# Values estimated by a neural network for known or invented materials (not simulated directly)

When Y2Ge2O7(001) [P43212]/CuAlS2(110) [I-42d] is calculated with ML-r²SCAN+rVV10 with HSE06 band edges, the Ev(Y2Ge2O7) - Ev(CuAlS2) is -3.04 eV.
We ran ML-r²SCAN+rVV10 with HSE06 band edges on AgAlSe2(101) [I-42d]/Cu2GeS3(010) [Cc] and found that its Ev(AgAlSe2) - Ev(Cu2GeS3) is -0.60 eV.